Surrogate-model predictions

[ML-HSE06] alpha-Al2O3 [R-3c], complex of In at an Al site and Y substituting for Al (remark: shallow levels aren't counted): charge transition level (+1/0) below the conduction band minimum = 7.6 eV
[ML-estimated HSE06] bixbyite Sc2O3, first-neighbour pair formed by one W atom in place of a host Sc atom and Al on the Sc sublattice (remark: shallow levels aren't counted): transition level below conduction band (-1/-2) = 0.34 eV
[ML-predicted HSE06] rutile GeO2 [P42/mnm], one Sb atom in place of a host Ge atom and one Cr atom in an interstitial position on neighbouring sites (remark: shallow levels aren't counted): charge transition level (+4/+3) below the conduction band minimum = 2.88 eV
[surrogate HSE06] monoclinic ZrO2, C_Zr-P_O pair (remark: shallow levels aren't counted): CBM-referenced depth of ε(-1/-3) = 0.65 eV
[ML-predicted HSE06] beta-Ga2O3 [C2/m], nearest-neighbour configuration of an empty Ga lattice site and B occupying one Ga site (remark: shallow levels aren't counted): energy of the +1/-1 transition below the conduction band bottom = 2.75 eV
[ML-estimated HSE06] 4H-SiC, nearest-neighbour pair of an interstitial N atom and Te substituting for Si (remark: shallow levels aren't counted): ε(+1/-1) measured down from the conduction band edge = 0.46 eV
[ML-HSE06] HfZrO4 [Pc], interstitial Be next to interstitial Fe, an ordered alloy (remark: shallow levels aren't counted): charge transition level (+2/0) below the conduction band minimum = 1.26 eV
[ML-estimated HSE06] wurtzite GaN [P63mc], Na on Ga's site next to Na on Ga's site (remark: shallow levels aren't counted): energy of the -3/-4 transition below the conduction band bottom = 0.68 eV
[ML-predicted HSE06] zinc-blende GaP [F-43m], nearest-neighbor pair of a carbon atom occupying a gallium site and arsenic replacing a phosphorus atom (remark: shallow levels aren't counted): charge transition level (0/-1) below the conduction band minimum = 0.73 eV
[ML-predicted HSE06] baddeleyite-type hafnium oxide, Ba replacing Hf adjacent to an interstitial vanadium atom (remark: shallow levels aren't counted): transition level below conduction band (+1/0) = 2.64 eV